According to ML-HSE06 + SOC, Ga0.5Al0.5As/In0.5625Al0.4375P on InP(001) (remark: this method failed a lab check) has a conduction band discontinuity ΔE_c (positive if higher in In₀.₅₆₂₅Al₀.₄₃₇₅P) of 0.0 eV.

At the ML-HSE06 + SOC level, In0.75Ga0.25As0.9375Sb0.0625/AlSb on InAs0.5P0.5(001) (remark: this method failed a lab check) shows a conduction band discontinuity ΔE_c (positive if higher in AlSb) of 1.2 eV.

According to ML-HSE06 + SOC, a GeSn (12.5% Sn)/GaAs heterostructure, pseudomorphic on Ge₀.₉Sn₀.₁(001) (remark: this method failed a lab check) has a conduction band discontinuity ΔE_c (positive if higher in GaAs) of 0.2 eV.

According to ML-HSE06 + SOC, an In₀.₁₈₇₅Ga₀.₈₁₂₅As₀.₁₈₇₅Sb₀.₈₁₂₅/AlSb heterostructure, pseudomorphic on InP(001) (remark: this method failed a lab check) has a conduction band discontinuity ΔE_c (positive if higher in AlSb) of 0.2 eV.

At the ML-HSE06 + SOC level, a CdMgSe (6.25% Cd)/InAs heterostructure, pseudomorphic on GaAs₀.₇₅P₀.₂₅(001) (remark: this method failed a lab check) shows a conduction band discontinuity ΔE_c (positive if higher in InAs) of -0.9 eV.

According to ML-HSE06 + SOC, an AlAsSb (81.25% Sb)/InAlSb (43.75% In) heterostructure, pseudomorphic on GaSb(001) (remark: this method failed a lab check) has a conduction band discontinuity ΔE_c (positive if higher in In₀.₄₃₇₅Al₀.₅₆₂₅Sb) of 0.1 eV.

At the ML-HSE06 + SOC level, a Hg₀.₆₈₇₅Zn₀.₁₈₇₅Cd₀.₁₂₅Te/HgCdTe (12.5% Hg) heterostructure, pseudomorphic on CdTe(001) (remark: this method failed a lab check) shows a conduction band discontinuity ΔE_c (positive if higher in Hg₀.₁₂₅Cd₀.₈₇₅Te) of 0.6 eV.

According to ML-HSE06 + SOC, an Al₀.₈₁₂₅Ga₀.₁₈₇₅As₀.₂₅Sb₀.₇₅/CdSeTe (31.25% Te) heterostructure, pseudomorphic on GaSb(001) (remark: this method failed a lab check) has a conduction band discontinuity ΔE_c (positive if higher in CdSe₀.₆₈₇₅Te₀.₃₁₂₅) of -1.0 eV.

According to ML-HSE06 + SOC, Si0.5Ge0.5/Si0.6875Ge0.3125 on Ge(001) (remark: this method failed a lab check) has a conduction band discontinuity ΔE_c (positive if higher in Si₀.₆₈₇₅Ge₀.₃₁₂₅) of -0.2 eV.

At the ML-HSE06 + SOC level, a ZnCdS (37.5% Zn)/SiGe (28.125% Ge) heterostructure, pseudomorphic on InP₀.₇₅Sb₀.₂₅(001) (remark: this method failed a lab check) shows a conduction band discontinuity ΔE_c (positive if higher in Si₀.₇₁₈₇₅Ge₀.₂₈₁₂₅) of -0.3 eV.

At the ML-HSE06 + SOC level, In0.75Ga0.25As0.875P0.125/GaAs0.5625P0.4375 on GaAs(110) (remark: this method failed a lab check) shows a conduction band discontinuity ΔE_c (positive if higher in GaAs₀.₅₆₂₅P₀.₄₃₇₅) of 0.5 eV.

At the ML-HSE06 + SOC level, an In₀.₃₇₅Ga₀.₆₂₅As₀.₈₇₅Sb₀.₁₂₅/GaPSb (75% Sb) heterostructure, pseudomorphic on Ge(110) (remark: this method failed a lab check) shows a conduction band discontinuity ΔE_c (positive if higher in GaP₀.₂₅Sb₀.₇₅) of 0.3 eV.

At the ML-HSE06 + SOC level, a MgTe/In₀.₉₃₇₅Al₀.₀₆₂₅As₀.₈₇₅Sb₀.₁₂₅ heterostructure, pseudomorphic on GaSb(110) (remark: this method failed a lab check) shows a conduction band discontinuity ΔE_c (positive if higher in In₀.₉₃₇₅Al₀.₀₆₂₅As₀.₈₇₅Sb₀.₁₂₅) of -1.6 eV.

At the ML-HSE06 + SOC level, an InAlP (93.75% In)/In₀.₃₇₅Al₀.₂₅Ga₀.₃₇₅P₀.₇₅Sb₀.₂₅ heterostructure, pseudomorphic on GaSb(110) (remark: this method failed a lab check) shows a conduction band discontinuity ΔE_c (positive if higher in In₀.₃₇₅Al₀.₂₅Ga₀.₃₇₅P₀.₇₅Sb₀.₂₅) of 0.2 eV.

According to ML-HSE06 + SOC, an In₀.₁₂₅Al₀.₁₈₇₅Ga₀.₆₈₇₅Sb/GaAsSb (56.25% Sb) heterostructure, pseudomorphic on InP(001) (remark: this method failed a lab check) has a conduction band discontinuity ΔE_c (positive if higher in GaAs₀.₄₃₇₅Sb₀.₅₆₂₅) of -0.3 eV.

At the ML-HSE06 + SOC level, an InGaAs (87.5% In)/GaAsP (31.25% P) heterostructure, pseudomorphic on InP(001) (remark: this method failed a lab check) shows a conduction band discontinuity ΔE_c (positive if higher in GaAs₀.₆₈₇₅P₀.₃₁₂₅) of 0.5 eV.

At the ML-HSE06 + SOC level, an In₀.₁₂₅Ga₀.₈₇₅As₀.₃₁₂₅P₀.₆₈₇₅/InAlAs (93.75% In) heterostructure, pseudomorphic on In₀.₃₆₂₅Ga₀.₆₃₇₅As(110) (remark: this method failed a lab check) shows a conduction band discontinuity ΔE_c (positive if higher in In₀.₉₃₇₅Al₀.₀₆₂₅As) of -0.3 eV.

At the ML-HSE06 + SOC level, AlAs0.125P0.875/GaAs on Al0.5Ga0.5P(001) (remark: this method failed a lab check) shows a conduction band discontinuity ΔE_c (positive if higher in GaAs) of 0.5 eV.

At the ML-HSE06 + SOC level, a SiGe (18.75% Ge)/SiGe (43.75% Ge) heterostructure, pseudomorphic on Ge(001) (remark: this method failed a lab check) shows a conduction band discontinuity ΔE_c (positive if higher in Si₀.₅₆₂₅Ge₀.₄₃₇₅) of 0.2 eV.

According to ML-HSE06 + SOC, a SiGe (3.125% Ge)/Si heterostructure, pseudomorphic on Si₀.₂₅Ge₀.₇₅(110) (remark: this method failed a lab check) has a conduction band discontinuity ΔE_c (positive if higher in Si) of 0.0 eV.

At the ML-HSE06 + SOC level, Al0.5625Ga0.4375Sb/InAs on Zn0.125Cd0.875Se(001) (remark: this method failed a lab check) shows a conduction band discontinuity ΔE_c (positive if higher in InAs) of -1.3 eV.

According to ML-HSE06 + SOC, a GaAsSb (75% Sb)/AlGaSb (12.5% Al) heterostructure, pseudomorphic on In₀.₁₈₇₅Al₀.₁₂₅Ga₀.₆₈₇₅As(110) (remark: this method failed a lab check) has a conduction band discontinuity ΔE_c (positive if higher in Al₀.₁₂₅Ga₀.₈₇₅Sb) of 0.0 eV.

At the ML-HSE06 + SOC level, Si0.15625Ge0.84375/Si0.59375Ge0.3125Sn0.09375 on Si0.90625Ge0.09375(001) (remark: this method failed a lab check) shows a conduction band discontinuity ΔE_c (positive if higher in Si₀.₅₉₃₇₅Ge₀.₃₁₂₅Sn₀.₀₉₃₇₅) of -0.2 eV.

According to ML-HSE06 + SOC, Zn0.1875Cd0.8125Se/AlP0.5Sb0.5 on MgS0.75Te0.25(001) (remark: this method failed a lab check) has a conduction band discontinuity ΔE_c (positive if higher in AlP₀.₅Sb₀.₅) of 0.8 eV.